Estimates from a network trained on simulations for possibly hypothetical materials (not calculations).

When BaMg₃Ag₄ intermetallic in Pm is calculated with ML-DFT (r2SCAN), the C33 is 66 GPa.

When RhCr3ZnFe3 in P4/mmm is calculated with ML-DFT (r2SCAN), the energy width ΔE of the hyperbolic window is 0.000 eV.

We ran ML-DFT (r2SCAN) on orthorhombic TaNi₃ and found that its E_coh with spin-orbit coupling is 5.64 eV/atom.

When K₃AsO₃S in R3 is calculated with ML-r2SCAN+SOC, the r2SCAN+SOC band gap is 3.87 eV.